triclinic TiZnBRhF12 (space group P-1) by ML-r²SCAN -> hole eff. mass 20.7 m0
orthorhombic Ag2TiTe2S(100) slab (space group Cmc21), from the bulk band edges by ML-r²SCAN+rVV10 -> ionization energy 5.11 eV
rhombohedral In2CoP2S (space group R3m) by ML-r²SCAN, quasi-harmonic to first order -> α_V/3 at room temperature (r2SCAN) 5.8 ppm/°C
PtSi (100) on a MgBr2 (0001) substrate by ML-r²SCAN+rVV10 (remark: this method failed a lab check) -> interface separation energy 0.29 J m⁻²